Rh7Ga3 (space group C2/m, #12) by ML-r2SCAN -> net spin moment 0.001 μB per atom
Ba6CoSi6Ge9S (space group P-6m2, #187) by ML-r2SCAN -> net spin moment 0.001 μB per atom
Cr3MnB8 (space group R-3m, #166) by ML-r2SCAN -> net spin moment 0.001 μB per atom
TiV4S8 (space group P6_3/mmc, #194) by ML-r2SCAN -> net spin moment 0.001 μB per atom